Surrogate-model predictions

The nearest-neighbour pair of the Mg-on-Hf substitution and a vacancy on the Si sublattice in hafnon, HfSiO4 was studied in surrogate HSE06, where its binding energy for Mg_Hf(+1) + v_Si(0) → Mg_Hf–v_Si(+1) equals 1.45 eV.

The Mo_Hf-Sc_Hf pair in HfO2 (Pca21) was studied in ML-predicted HSE06, where its binding energy (positive if they attract) (Mo_Hf(-6) + Sc_Hf(-1) → Mo_Hf–Sc_Hf(-7)) equals -0.68 eV.

Within surrogate HSE06, the Sc_Si-Na_i complex in alpha-quartz SiO2 (P3221) is found to have a fixed-charge binding energy for Sc_Si(-1) + Na_i(+1) → Sc_Si–Na_i(0) of 1.32 eV.

A vacancy of O next to interstitial Li in wurtzite ZnO (P63mc) was studied in ML-HSE06, where its binding energy (positive if they attract) (v_O(+2) + Li_i(+1) → v_O–Li_i(+3)) equals -0.88 eV.

Within surrogate HSE06, the K_Ga-Li_Ga complex in InGaZnO4 (P2/m) (an ordered alloy) is found to have a binding energy (positive if they attract) (between neutral defects) of 1.95 eV.

Within estimated HSE06, a vacancy on the silicon site beside a Pd_Si substitution in silicon is found to have a complex binding energy for total charge -1 of 3.07 eV.

Within surrogate HSE06, the 1NN complex of the Sn-on-C substitution with one Sc atom in place of a host C atom in cubic diamond (C) is found to have a pair binding energy (Sc_C(0) + Sn_C(0) → Sc_C–Sn_C(0)) of 1.64 eV.

La at a Si site beside Ge replacing a Si atom in β-Si3N4 (P63/m) was studied in surrogate HSE06, where its energy released by the reaction Ge_Si(0) + La_Si(-1) → Ge_Si–La_Si(-1) equals -0.02 eV.